Estimates, from a fitted model

Columns: ML-estimated band gap [electron volts]; ML-estimated heat of formation [eV per atom]; ML-estimated high-frequency dielectric constant
Mg(In₁₅Te₂₃)₂: 1.08 -0.46 8.5
Gd2Ge2Se7: 1.58 -1.14 7.7
Ga0.25Si0.75S: 2.25 -0.69 6.3
Al₀.₈Pr₁.₂O₃: 5.23 -3.68 4.07
BaRb₂SnS₄: 3.30 -1.45 4.06
In₈S₃.₁₉Te₁₁.₈₁: 1.14 -0.38 10.6
Cr₁.₁Se₀.₂S₁.₈: 0.86 -0.83 11.4
Ru₃S₈: 1.46 -0.59 12.3
LiBiO₃ (lithium bismuthate): 2.45 -1.36 4.89
MgTa4O11: 4.45 -3.11 4.57
Sr₈Fe₁₀B₁₂O₄₁: 2.36 -2.55 3.56
KTb₂PrTiO₇: 3.64 -3.50 4.16
Sr₃Tm₂(PS₄)₄: 3.11 -1.32 4.99
Sr₂SiTe₂Se₂: 1.86 -1.39 6.2
ZnNiSn2N2F6: 3.13 -1.72 3.02
Bi₁.₆Sb₀.₄YO₄Cl: 2.23 -2.18 5.2
Cu₂.₁Zn₀.₉₉₉₆Cd₀.₀₂₀₄Ge₀.₇₇Si₀.₂S₄: 2.29 -0.59 6.7
Sb0.63Bi0.37SI: 1.70 -0.36 9.7
tetragonal N₄.₅₈Re₀.₄₂Ge₃ [No. 140]: 2.55 -0.15 5.4
BaGeSe3 [P31c]: 1.91 -1.21 5.9
SnSe1.6S0.4 [P-3m1]: 1.34 -0.45 9.0
Na₄GaSbO₆: 3.99 -2.00 2.97
K3Ga3Si7Se20: 2.79 -0.81 5.4
La₂Hf₀.₇Zr₁.₃O₇: 4.77 -3.88 4.31
Ho₂Bi₂WO₉: 3.06 -2.55 5.2
B₀.₂Ga₀.₈As: 1.51 -0.32 10.9
Tl0.05K1.95In3AgSe6: 1.72 -0.82 5.6
YbS₃Cr: 0.96 -1.52 10.2
Na₃YP₂O₈: 7.20 -2.90 2.57
LaGa₆O₈: 3.65 -2.34 4.08
TbTlHgSe₃: 1.68 -1.05 8.2
SrBaV₂O₇: 3.12 -2.92 3.48